Machine-learning estimates, not calculations

Within ML-predicted r²SCAN+rVV10, Pm-3m TiRu(110) on Cmc21 Ge2ON2(110) (remark: this method failed a lab check: work of separation) is found to have an interface separation energy of 2.99 J m⁻².
δ-TaNi3(010)/cubic CoSi(110) was studied in ML-predicted r²SCAN+rVV10, where its interface separation energy equals 4.53 J m⁻².
tetragonal CuMnAs(001)/trigonal Ti2O(10-10) was studied in ML-predicted r²SCAN+rVV10, where its interface separation energy equals 3.82 J m⁻².
cubic YIr2(111)/cubic LiBr(100) was studied in ML-predicted r²SCAN+rVV10 (remark: this method failed a lab check: work of separation), where its interface separation energy equals 0.86 J m⁻².
tetragonal NbTe4(111)/β-Li3Sb(111) was studied in ML-predicted r²SCAN+rVV10 (remark: this method failed a lab check: work of separation), where its interface separation energy equals 0.85 J m⁻².
Within ML-predicted r²SCAN+rVV10, cubic RuAl(100)/hexagonal MoP(10-11) is found to have an interface separation energy of 5.09 J m⁻².
Within ML-predicted r²SCAN+rVV10, L12-ordered CuAu3(110)/distorted antiperovskite Ca3AsN(100) (remark: this method failed a lab check: work of separation) is found to have an interface separation energy of 2.09 J m⁻².
B32 LiGa(110)/orthorhombic RuSb2(110) was studied in ML-predicted r²SCAN+rVV10 (remark: this method failed a lab check: work of separation), where its interface separation energy equals 1.24 J m⁻².
Within ML-predicted r²SCAN+rVV10, face-centered cubic Al(110)/tetragonal TaTe4(100) is found to have an interface separation energy of 0.67 J m⁻².
Within ML-predicted r²SCAN+rVV10, rhombohedral As(0001)/cubic ScPt3(111) is found to have an interface separation energy of 1.86 J m⁻².
Within ML-predicted r²SCAN+rVV10, rhombohedral Bi(0001)/tetragonal MgF2(100) (remark: this method failed a lab check: work of separation) is found to have an interface separation energy of 0.22 J m⁻².
Within ML-predicted r²SCAN+rVV10, P4/nmm SrTiN2(001) on Fm-3m AgBr(100) is found to have an interface separation energy of 1.29 J m⁻².
orthorhombic HfSi2(021)/cubic ScPd3(110) was studied in ML-predicted r²SCAN+rVV10, where its interface separation energy equals 3.83 J m⁻².
TaN(10-11) (P-6m2)/tetragonal CuAl2(110) was studied in ML-predicted r²SCAN+rVV10, where its interface separation energy equals 3.31 J m⁻².
B1 CdO(100)/orthorhombic inverse perovskite Sr3SiO(010) was studied in ML-predicted r²SCAN+rVV10, where its interface separation energy equals 1.32 J m⁻².
Al(111) on Sr-ended SrHfO3(101) (orthorhombic perovskite structure) was studied in ML-predicted r²SCAN+rVV10 (remark: this method failed a lab check: a work of adhesion's change between two substrates), where its work of interfacial separation per unit area equals 1.19 J m⁻².